| formula | symmetry | functional | result |
|---|---|---|---|
| orthorhombic B2C2Mg | P2221 | ML-DFT-PBEsol | volume per atom 9.45 Å3/atom |
| Mg2Zr5GaNi4Rh3 | Fm-3m | ML-DFT (r2SCAN) | cohesion energy 5.23 eV per atom |
| SbPd5P2 | Immm | ML-DFT (r2SCAN) | longitudinal acoustic velocity 4.32 km/s |
| monoclinic ordered Sc3Se0.5S1.5 | P21/m | ML-DFT (r2SCAN) | ratio of absorption cross-section to particle volume for a small sphere suspended in water at wavelengths of 700 to 1350 nm 7.11 μm²/μm³ |